(211)-oriented Y4PoPd7Au2 surface [Im-3m, no. 229] / ML-r2SCAN+rVV10 / surface energy 1.35 J/m²
(102)-oriented Ga2MgGeP4 surface [I-42m, no. 121] / ML-r2SCAN / surface energy 0.87 J/m²
Al4In8As5P7 [P212121], (001) surface / ML-r2SCAN / surface energy 0.81 J/m²
(11-1)-oriented Au5Bi3Sn3La5 surface [C2/c, no. 15] / ML-r2SCAN / surface energy 0.83 J/m²
(201)-oriented Cs6Ca2In3TePd5 surface [Cmme, no. 67] / ML-r2SCAN / surface energy 0.20 J/m²
FrNdSe2 [R-3m], (01-18) surface / ML-r2SCAN+rVV10 / surface energy 0.45 J/m²
(112)-oriented Pt4RhFe5 surface [Pmmm, no. 47] / ML-r2SCAN / surface energy 2.06 J/m²
(211)-oriented Ni4CuS8 surface [F-43m, no. 216] / ML-r2SCAN / surface energy 0.61 J/m²